Machine-learning estimates, not calculations

A substitutional titanium impurity at the zirconium site neighboring a substitutional copper impurity at the zirconium site in zircon-type ZrSiO4 was studied in ML-estimated HSE06, where its binding energy (positive if they attract) (Cu_Zr(+1) + Ti_Zr(0) → Cu_Zr–Ti_Zr(+1)) equals 0.19 eV. Within surrogate HSE06, an interstitial sodium atom neighboring a substitutional fluorine impurity at the sulfur site in molybdenite (MoS2) (space group P6_3/mmc, #194) is found to have a binding energy (positive if they attract) (Fermi level at the valence band's top) of -0.34 eV.